MgBeSnGeAs4 (Amm2), Sn on Be's site
functional: ML-HSE06
remark: further charges may be stable
transition level ε(0/+) measured from the VBM: 0.95 eV

trigonal Sb2Te(0001)/cubic BaS(100)
functional: ML-r2SCAN+rVV10 with HSE06 band edges
remark: this method failed a lab check
n-type SBH: 1.92 eV

Nb3Se2O4 (P42/n)
functional: ML-PBEsol
ΔH_f: -1.95 eV/atom

film of cubic ScAl3(100) on hexagonal NbB2(0001), lattice match 2
functional: ML-r2SCAN+rVV10
remark: this method failed a lab check
work of separation: 4.30 J m⁻²

P3 Rh6 Sb1 Sr1 (P-6m2, No. 187)
functional: ML-r²SCAN
ΔH_f: -0.79 eV/atom

Be1 Cd4 S4 Te2 Zn1 (P-1, No. 2)
functional: ML-HSE06
ε_∞: 6.03

Rh3 S1 Sn4 (R-3m, No. 166), (01-15) facet
functional: ML-r²SCAN
work function Φ: 4.45 eV

As1 O11 Re2 Ta1 (P-1, No. 2)
functional: ML-r²SCAN
electron band mass: 2.38 m_e